{"formula": "MgPd6Au2(11-1) surface", "sg": "C2/m", "xc": "ML-r²SCAN", "work function φ [eV]": 4.80}
{"formula": "B5C36N5(0001) surface", "sg": "P3m1", "xc": "ML-PBEsol", "work function φ [eV]": 4.78}
{"formula": "TiMnB3(130) surface", "sg": "Cmcm", "xc": "ML-PBEsol", "work function φ [eV]": 4.66}
{"formula": "PdGaSn3(100) surface", "sg": "C2/m", "xc": "ML-r²SCAN", "work function φ [eV]": 4.32}
{"formula": "Y8FeGa2(11-2) surface", "sg": "C2/m", "xc": "ML-r²SCAN", "work function φ [eV]": 3.30}
{"formula": "Sn4Se5(230) surface", "sg": "P2_1/m", "xc": "ML-r²SCAN+rVV10", "work function φ [eV]": 4.85}
{"formula": "CaPd3Si2(11-2) surface", "sg": "C2/m", "xc": "ML-r²SCAN", "work function φ [eV]": 4.10}
{"formula": "Pt4B(001) surface", "sg": "P4/nmm", "xc": "ML-r²SCAN", "work function φ [eV]": 5.60}
{"formula": "Rh3Co4(0001) surface", "sg": "R-3m", "xc": "ML-PBEsol", "work function φ [eV]": 5.10}
{"formula": "CrNb4C2S4(001) surface", "sg": "P2/m", "xc": "ML-PBEsol", "work function φ [eV]": 4.76}
{"formula": "Nb6RhAu(111) surface", "sg": "Pm-3", "xc": "ML-r²SCAN", "work function φ [eV]": 3.81}
{"formula": "ZrPaTa2Hg4B4(100) surface", "sg": "P2/m", "xc": "ML-r²SCAN", "work function φ [eV]": 4.39}
{"formula": "AcGa2(10-11) surface", "sg": "P6/mmm", "xc": "ML-r²SCAN+rVV10", "work function φ [eV]": 3.57}
{"formula": "TbHf2(01-15) surface", "sg": "R-3m", "xc": "ML-r²SCAN", "work function φ [eV]": 3.45}
{"formula": "Cu5RuO4(113) surface", "sg": "P4/mmm", "xc": "ML-r²SCAN", "work function φ [eV]": 5.06}
{"formula": "PtAgIr2", "sg": "P4/mmm", "case": "(111) surface", "xc": "ML-r²SCAN", "work function φ [eV]": 5.25}
{"formula": "Ti7TaC8(210) surface", "sg": "Fm-3m", "xc": "ML-PBEsol", "work function φ [eV]": 4.12}
{"formula": "ordered Mg0.5Cd0.5Pd3(110) surface", "sg": "Fm-3m", "xc": "ML-r²SCAN", "work function φ [eV]": 4.50}
{"formula": "PrPtCu(110) surface", "sg": "I4mm", "xc": "ML-r²SCAN", "work function φ [eV]": 3.20}
{"formula": "CaZr7Mo16", "sg": "P-62m", "case": "(11-20) surface", "xc": "ML-PBEsol", "work function φ [eV]": 3.77}
{"formula": "TiTaCrMn(100) surface", "sg": "F-43m", "xc": "ML-r²SCAN", "work function φ [eV]": 3.66}
{"formula": "Nb4HS8(10-13) surface", "sg": "P3m1", "xc": "ML-r²SCAN", "work function φ [eV]": 5.85}
{"formula": "Ni2Pt3(0001) surface", "sg": "P3m1", "xc": "ML-r²SCAN", "work function φ [eV]": 5.27}
{"formula": "Cd5SnP4(120) surface", "sg": "I-4", "xc": "ML-PBEsol", "work function φ [eV]": 4.46}